These calculated values have been blurred a little, so none is exact

At the approximate HSE06 hybrid DFT level, Ta on W's site next to interstitial H in 2H-WSe2 (P63/mmc) shows an association energy (> 0 is attractive) for EF at the CBM of 0.17 eV.
According to approximate HSE06 hybrid DFT, a complex of hafnium-site silicon and hafnium-site tantalum in monoclinic hafnium dioxide has an association energy (> 0 is attractive) for Si_{Hf}^{+} + Ta_{Hf}^{+} → (Si_{Hf}-Ta_{Hf})^{2+} of -0.04 eV.
At the approximate HSE06 hybrid DFT level, Ca on Al's site next to Sc on Al's site in wurtzite AlN (P63mc) shows an ε(0/-) − Ev of 0.8 eV.
According to approximate HSE06 hybrid DFT, a complex of gallium-site boron and a gallium-site vacancy in cubic gallium(III) arsenide (remark: B_Ga–v_Ga can rearrange into a lower defect) has an Ec − ε(2-/3-) of 0.79 eV.
At the approximate HSE06 hybrid DFT level, silicon-site zirconium in β-silicon nitride shows an ε(0/-) − Ev of 4.11 eV.
According to approximate HSE06 hybrid DFT, a complex of aluminum-site gallium and aluminum-site magnesium in α-aluminium oxide (R-3c, no. 167) has an association energy (> 0 is attractive) for neutral defects of 0.54 eV.
At the approximate HSE06 hybrid DFT level, interstitial nickel diffusion in GaInAs2 (P-4m2, no. 115) (ordered zinc-blende, neutral) shows a 3D migration barrier of 0.64 eV.
At the approximate HSE06 hybrid DFT level, a complex of gallium-site germanium and the fluorine interstitial in wurtzite gallium(III) nitride (P6_3mc, no. 186) (remark: F_i can rearrange into a lower defect) shows an association energy (> 0 is attractive) for Ge_{Ga}^{+} + F_{i}^{-} → (Ge_{Ga}-F_{i})^{0} of 0.37 eV.
According to approximate HSE06 hybrid DFT, a complex of oxygen-site fluorine and oxygen-site nitrogen in rhombohedral lanthanum aluminum oxide has an association energy (> 0 is attractive) for neutral defects of 4.06 eV.
According to approximate HSE06 hybrid DFT, a complex of tellurium-site phosphorus and the hydrogen interstitial in cubic zinc telluride has an ε(0/2-) − Ev of 2.05 eV.
According to approximate HSE06 hybrid DFT, a complex of hafnium-site lanthanum and hafnium-site titanium in HZO (HfZrO4) (Pc, no. 7) (chemically ordered alloy) has an ε(0/-) − Ev of 1.24 eV.
According to approximate HSE06 hybrid DFT, a complex of oxygen-site carbon and indium-site titanium in bixbyite indium sesquioxide has an association energy (> 0 is attractive) for C_{O}^{2+} + Ti_{In}^{+} + e⁻ → (C_{O}-Ti_{In})^{2+} of 0.42 eV.
At the approximate HSE06 hybrid DFT level, C on O's site next to interstitial H in beta-Ga2O3 (C2/m) shows an association energy (> 0 is attractive) for C_{O}^{2-} + H_{i}^{+} → (C_{O}-H_{i})^{-} of 2.41 eV.
According to approximate HSE06 hybrid DFT, a complex of silicon-site gallium and the copper interstitial in alpha-quartz silicon dioxide (remark: the host may rearrange around Ga_Si–Cu_i(-2); the host may rearrange around Cu_i(-1)) has an association energy (> 0 is attractive) for Ga_{Si}^{-} + Cu_{i}^{-} → (Ga_{Si}-Cu_{i})^{2-} of -0.32 eV.
According to approximate HSE06 hybrid DFT, a complex of sulfur-site oxygen and molybdenum-site titanium in 2H-molybdenum(IV) sulfide has an association energy (> 0 is attractive) for O_{S}^{0} + Ti_{Mo}^{0} → (O_{S}-Ti_{Mo})^{0} of 0.61 eV.
According to approximate HSE06 hybrid DFT, Be on Si's site next to Ge on Si's site in 4H-SiC (P63mc) (remark: Be_Si–Ge_Si(+1) may not be converged; at or just beyond a band edge in HSE06) has an ε(+/0) − Ev of -0.14 eV.
According to approximate r2SCAN meta-GGA, Ar migration by the interstitial mechanism in ZrO2 (P21/c) (monoclinic, charge 0) has a migration barrier within the (1 0 0) plane of 2.04 eV.
At the approximate HSE06 hybrid DFT level, a complex of antisite gallium on the zinc sublattice and interstitial oxygen in IGZO (InGaZnO4) (P2/m, no. 10) (chemically ordered alloy) shows an association energy (> 0 is attractive) for Ga_{Zn}^{+} + O_{i}^{2-} → (Ga_{Zn}-O_{i})^{-} of 1.42 eV.
According to approximate HSE06 hybrid DFT, a complex of oxygen-site nitrogen and magnesium-site scandium in rock-salt magnesia has an association energy (> 0 is attractive) for neutral defects of 4.42 eV.
At the approximate HSE06 hybrid DFT level, a complex of oxygen-site fluorine and oxygen-site fluorine in cubic scandium(III) oxide (Ia-3, no. 206) shows an association energy (> 0 is attractive) for F_{O}^{-} + F_{O}^{0} → (F_{O}-F_{O})^{-} of 0.55 eV.
According to approximate r2SCAN meta-GGA, interstitial manganese diffusion in stannic oxide (SnO2) (P4_2/mnm, no. 136) (rutile, +3 charge state, unpaired electrons: 4) has a [0 0 1] migration barrier of 0.48 eV.
At the approximate r2SCAN meta-GGA level, the calcium–vacancy pair moving on the lanthanum sublattice in lanthanum(III) oxide (La2O3) (P-3m1, no. 164) (hexagonal, -4 charge state) (remark: The guest and the vacancy have formal charges of one sign, so they may repel, and be kept together only by the definition) shows a migration barrier within the (0 0 1) plane of 1.72 eV.
According to approximate HSE06 hybrid DFT, a complex of an oxygen-site vacancy and the hydrogen interstitial in anatase titania (remark: the atom fills the vacancy) has an association energy (> 0 is attractive) for V_{O}^{2+} + H_{i}^{+} + 2 e⁻ → (V_{O}-H_{i})^{+} of 1.21 eV.
According to approximate HSE06 hybrid DFT, a complex of nitrogen-site carbon and nitrogen-site carbon in h-boron nitride (P6_3/mmc, no. 194) has an association energy (> 0 is attractive) for C_{N}^{-} + C_{N}^{-} → (C_{N}-C_{N})^{2-} of -0.95 eV.
According to approximate HSE06 hybrid DFT, a vacancy of O next to interstitial H in wurtzite BeO (P63mc) has an association energy (> 0 is attractive) for V_{O}^{2+} + H_{i}^{+} → (V_{O}-H_{i})^{3+} of -1.54 eV.
According to approximate r2SCAN meta-GGA, interstitial silicon diffusion in germanium (Ge) (Fd-3m, no. 227) (diamond-cubic, neutral) has a 3D migration barrier of 0.16 eV.
At the approximate r2SCAN meta-GGA level, interstitial ruthenium diffusion in yttrium(III) oxide (Y2O3) (Ia-3, no. 206) (bixbyite, +1 charge state, unpaired electrons: 1) (remark: If the spin changes on the way, to 3 unpaired electrons, the barrier in r2SCAN could be as low as 2.10 eV; If the spin changes on the way, to 3 unpaired electrons, the barrier in HSE06 could be as low as 2.14 eV) shows a 3D migration barrier of 2.38 eV.
According to approximate HSE06 hybrid DFT, a complex of antisite arsenic on the boron sublattice and antisite arsenic on the boron sublattice in cubic boron arsenide (F-43m, no. 216) has an association energy (> 0 is attractive) for As_{B}^{+} + As_{B}^{2+} → (As_{B}-As_{B})^{3+} of -0.85 eV.
According to approximate HSE06 hybrid DFT, a complex of calcium-site lanthanum and calcium-site yttrium in fluorite calcium fluoride (remark: the host may rearrange around La_Ca–Y_Ca(0)) has an ε(+/0) − Ev of 7.83 eV.
At the approximate HSE06 hybrid DFT level, Mg on Ga's site next to S on P's site in zinc-blende GaP (F-43m) shows an association energy (> 0 is attractive) for neutral defects of 2.77 eV.
According to approximate HSE06 hybrid DFT, a sulfur divacancy in 2H-tungsten disulphide (P6_3/mmc, no. 194) has an association energy (> 0 is attractive) for V_{S}^{-} + V_{S}^{0} → (V_{S}-V_{S})^{-} of 0.38 eV.
At the approximate HSE06 hybrid DFT level, Zn on Si's site next to interstitial Ni in diamond cubic Si (Fd-3m) shows an association energy (> 0 is attractive) for neutral defects of 0.94 eV.